Learned estimates of DFT results for real and hypothetical materials.

formula; space group; system; method; remark; result
Ni5S2; C2/c; (100) surface; ML-r2SCAN; -; adsorption energy of O by r2SCAN 1.02 eV
Pd2Li6Sr3Ba (10-14); No. 166; -; ML-r2SCAN+rVV10; -; work function 2.61 eV
PdCd15Te15; No. 11; -; ML-r2SCAN; -; bulk modulus 39.3 GPa
Sn2ZrHfO6; No. 14; oxygen diffusion via vacancies, ion charge: -2, path: the easiest; ML-HSE06 on a learned potential's paths; -; migration barrier 0.73 eV
NiCrSrBaO6; No. 216; -; ML-r2SCAN+U; -; mean electron effective mass 3.2 electron masses
La5Cu3; I4/mcm; (112) surface; ML-r2SCAN; -; surface energy 0.85 J/m²
TiBr4O12; No. 2; T = 300 K; ML-r2SCAN+rVV10; -; isotopically pure lattice thermal conductivity 1.13 W/(m K)
MgSb2S2Cl2O10; No. 1; -; ML-r2SCAN; without LO-TO splitting; highest zone-center phonon frequency 1248 cm⁻¹
a-La-Si-O-N (cation ratio La:Si = 74:26, N/(N+O) = 0.34); -; -; ML-r2SCAN; a learned potential made the glass; formation energy -2.68 eV/atom
Al2Sr3N4 (001); No. 14; from the bulk band edges; ML-r2SCAN; -; ionization potential 2.70 eV
GaPt4Ir4 (110); No. 139; -; ML-r2SCAN; -; work function 5.27 eV
Ba2HgTeO6; Fm-3m; (311) surface; ML-r2SCAN; -; surface energy 0.90 J/m²
Zr2O2Te; P-3m1; (0001) surface; ML-r2SCAN; -; work function 4.15 eV
Rb3Sm2HoSe6; P-1; at 300 K; ML-r2SCAN+rVV10; -; isotopically pure lattice thermal conductivity 1.92 W/(m K)
Na2CaCd4; I4/mmm; -; ML-r2SCAN; -; shear modulus 12.6 GPa
C18H17N3OS; No. 2; T = 300 K; ML-r2SCAN+rVV10; -; isotopically pure lattice thermal conductivity 1.57 W/(m K)